Estimates only: a machine-learned model predicted what each named method would give, and no value below is a calculation or measurement. Some random noise has been added.

The value we adopt for the ML-predicted r2SCAN+rVV10 film-substrate work of separation (including relaxation, with the impurity remaining on the surface where it is more stable) of a layer of Mo(110) on a substrate of X1 oxyorthosilicate-type La2SiO5(100) with B at a dose of 1.0e15 cm^-2 sandwiched between them (remark: this method failed a lab check: a work of adhesion's change between two substrates) is about 1.7 J/m².
Next is Mn substituting for Zn adjacent to Co occupying one Zn site in wurtzite ZnO, where ML-predicted HSE06 puts the complex binding energy (sum of the two neutral formation energies minus that of the neutral pair) at 1.1 eV.
Turning to a defect pair in ZnO (P63mc) with substitutional Co on the Zn site next to the Ni_i defect, the ML-predicted HSE06 neutral binding energy (referenced to the two isolated neutral defects, positive if pairing is favoured) amounts to 2.0 eV.
The ML-predicted r2SCAN result for the segregation energy (dopant energy at the best interface site minus that inside the semiconductor) of a single Cl interstitial at the junction of amorphous Al2O3 and Si3Ge(001) (remark: an idealized interface; a learned potential made the glass) is -2.8 eV.
The ML-predicted r2SCAN impurity-modified work of separation for the Sb(0001)/LaPO4(010) (monazite structure) interface after the addition of an amount of H equivalent to 0.88 ML (remark: not checked against measurements) is 0.1 J/m2.
Q: What is the ML-predicted r2SCAN segregation energy (final minus initial energy as the dopant leaves the semiconductor interior for the best interface site) for Zn substituting for Si located at the Si(110)/NiGe (MnP type) boundary (remark: an idealized interface)? A: -1.69 eV.
At the ML-predicted r2SCAN level, the relaxed work of separation (impurity left on the energetically preferred surface) for WO2(100) (tugarinovite structure) covered first with Cl at a coverage of 0.50 ML and then with CuAu(101) (remark: not checked against measurements) is about 0.22 J/m².
Based on ML-predicted r2SCAN, the film-substrate work of separation (including relaxation, with the impurity remaining on the surface where it is more stable) for a layer of Re(0001) on a substrate of wolframite-type MgWO4(-111) with N at 0.63 monolayer coverage sandwiched between them (remark: not checked against measurements) is estimated at 0.1 J/m².
